Estimated by a model fitted to DFT

crystal & functional & remark & work of separation [J/m²] \\
\hline
PtGe2(110)/CuAu(001) interface & estimated r²SCAN+rVV10 & - & 2.85 \\
Tc(0001)/RbBr(110) interface & estimated r²SCAN+rVV10 & this method failed a lab check: work of separation & 0.55 \\
Co2FeAl(110)/RbGeI3(100) interface & estimated r²SCAN+rVV10 & this method failed a lab check: work of separation & 1.49 \\
Co2MnSi(111)/cubic C(111) interface & estimated r²SCAN+rVV10 & this method failed a lab check: work of separation & 4.86 \\